These calculated values have been blurred a little, so none is exact

Compound & Space group & System & Method & Remark & Result \\
\hline
HfZrO4 & Pc & 1NN complex of the Sr-on-Hf substitution with one La atom in place of a host Zr atom, an ordered alloy & approximate HSE06 & - & energy of the -1/-3 transition below the conduction band bottom 4.37 eV \\
diamond cubic Si & - & nearest-neighbour pair of one Se atom in place of a host Si atom and substitutional Se on the Si site & approximate HSE06 & - & binding energy of the complex formed via Se_Si(0) + Se_Si(0) → Se_Si–Se_Si(0) 1.8 eV \\
Si3N4 & P63/m & Fe migration by the interstitial mechanism, β-phase, charge +1, unpaired electrons: 3 & approximate r2SCAN & - & migration barrier (along [0 0 1]) 0.48 eV \\
crystalline InGaZnO4, with Ga and Zn ordered in rows & - & Sn on the Ga sublattice in the first coordination shell of the Mg-on-Zn substitution & approximate HSE06 & - & binding energy when E_F lies at mid-gap 0.04 eV \\
bixbyite Y2O3 & - & Zr_Y-V_O complex & approximate HSE06 & - & energy of the +2/+1 transition below the conduction band bottom 2 eV \\
bixbyite In2O3 & - & Mo on In's site next to interstitial O & approximate HSE06 & - & energy gain upon Mo_In(+1) + O_i(0) + e⁻ → Mo_In–O_i(0) 2.63 eV \\
α-quartz SiO2 & - & complex of the Sn_Si substitutional defect and the O interstitial at nearest-neighbour separation & approximate HSE06 & - & transition level below conduction band (+2/+1) 7.33 eV \\
monoclinic Ga2O3 & - & complex of C in place of one O atom and a C atom occupying an O site & approximate HSE06 & - & (+2/+1) level measured from the valence band maximum 2.71 eV \\
monoclinic ZrO2 & - & nearest-neighbor pair of strontium in place of one zirconium atom and carbon replacing an oxygen atom & approximate HSE06 & - & position of the +2/0 level above the VBM 3.29 eV \\
monoclinic HfO2 & P21/c & C on O's site next to La on Hf's site & approximate HSE06 & the host may rearrange around C_O–La_Hf(+5); C_O–La_Hf(+5) may not be converged; the host may rearrange around C_O(+6); C_O(+6) may not be converged; the host may rearrange around La_Hf(+2) & binding energy (positive if they attract) (Fermi level at the host's own trapped hole's level) 0.66 eV \\
2H-WS2 & P63/mmc & nearest-neighbor pair of a V_W vacancy and a Nb atom occupying a W site & approximate HSE06 & Nb_W–v_W(-3) may not be converged & thermodynamic charge transition level (-2/-3) from the valence band 1.51 eV \\
rutile (TiO2) & - & 1NN complex of the O vacancy with Al occupying one Ti site & approximate HSE06 & sensitive to the host's soft mode & CBM-referenced depth of ε(+2/+1) 3.3 eV \\
sinoite (Si2N2O) & - & F_O-V_N complex & approximate HSE06 & F_O–v_N can rearrange into a lower defect; at or just beyond a band edge in HSE06 & -2/-3 ionization level above the VBM 6.96 eV \\
CaF2 & Fm-3m & Na on Ca's site next to interstitial H & approximate HSE06 & - & defect-pair binding energy for Na_Ca(0) + H_i(+1) → Na_Ca–H_i(+1) 0.66 eV \\
α-Al2O3 & R-3c & single Mg atom replacing Al directly beside interstitial Cu & approximate HSE06 & Mg_Al–Cu_i can rearrange into a lower defect & binding energy (positive if they attract) (between neutral defects) 7.39 eV \\
4H-SiC & P63mc & N on the C sublattice adjacent to the Cl-on-C substitution & approximate HSE06 & - & binding energy (positive if they attract) (Cl_C(0) + N_C(+1) → Cl_C–N_C(+1)) 0.38 eV \\
rhombohedral LaAlO3 & - & vacancy left by a missing O atom directly beside N occupying one O site & approximate HSE06 & - & thermodynamic +1/0 level above the valence band 3.51 eV \\
alpha-quartz GeO2 & P3121 & Y atom occupying a Ge site next to a missing O atom & approximate HSE06 & a lower state of Y_Ge–v_O(+2) may be missing; Y_Ge can rearrange into a lower defect & binding energy for Y_Ge(0) + v_O(+2) → Y_Ge–v_O(+2) 1.62 eV \\
CdTe & F-43m & interstitial Cr diffusion, zinc-blende, charge +1, unpaired electrons: 5 & approximate r2SCAN & The lowest form's or the saddle's largest moves, in the smaller cell and then in HSE06, add up to over 0.8 Å, so HSE06's value is less sure & migration barrier (in all three dimensions) 0.26 eV \\
zircon-type HfSiO4 & - & nearest-neighbor pair of an Y atom occupying a Hf site and Ti substituting for Hf & approximate HSE06 & - & pair binding energy (Ti_Hf(-1) + Y_Hf(-1) → Ti_Hf–Y_Hf(-2)) -0.64 eV \\
bulk 2H-MoS2 & - & F on S's site next to N on S's site & approximate HSE06 & - & binding energy of the complex formed via F_S(+1) + N_S(-1) → F_S–N_S(0) 1.07 eV \\
wurtzite GaN & P63mc & S at a site normally held by N immediately neighbouring the Mn_Ga substitutional defect & approximate HSE06 & - & ε(+2/+1) above the valence band maximum 0.54 eV \\
h-BN & P63/mmc & C in place of one B atom next to C replacing a B atom & approximate HSE06 & - & stabilization energy of the pair in C_B(0) + C_B(+1) → C_B–C_B(+1) 0.66 eV \\
germanium & - & complex of Sn on the Ge site and an O interstitial & approximate HSE06 & - & binding energy with the Fermi level at the valence band's top -0.21 eV \\
zinc-blende BAs & - & Zn_int with charge +2 & approximate r2SCAN & - & energy barrier for diffusion (excluding formation) (in all three dimensions) 1.04 eV \\
ZnTe & - & diffusing Ga interstitials [+1], zinc-blende & approximate r2SCAN & - & migration barrier (in all three dimensions) 1.4 eV \\
wurtzite AlN & P63mc & C on N's site next to a vacancy of N & approximate HSE06 & - & binding energy (positive if they attract) (between neutral defects) 3.29 eV \\
zinc-blende SiGe & F-43m & B-on-Si substitution directly beside the V_Si defect, an ordered alloy & approximate HSE06 & B_Si–v_Si(+1) can rearrange into a lower defect; B_Si–v_Si can rearrange into a lower defect & ε(+1/0) above the valence band maximum 0.12 eV \\
BeO & - & Cl_O–V_O pair in the +3 charge state, wurtzite & approximate HSE06 & The guest and the vacancy have formal charges of one sign, so they may repel, and be kept together only by the definition & migration barrier (within the (0 0 1) plane) 2.4 eV \\
In0.5Ga0.5As, with In and Ga in alternate (001) planes (the real alloy is mostly random) & - & nearest-neighbor pair of tellurium in place of one arsenic atom and sulfur at an arsenic site & approximate HSE06 & - & binding energy of the neutral pair -0.05 eV \\
wurtzite ZnO & P63mc & S substituting for O adjacent to Sn occupying one Zn site & approximate HSE06 & the host may rearrange around S_O(+2) & binding energy for E_F pinned at the valence band's top -0.41 eV \\
zinc-blende GaP & - & vacancy of Ga next to interstitial H & approximate HSE06 & - & transition level above valence band (-1/-2) 0.73 eV \\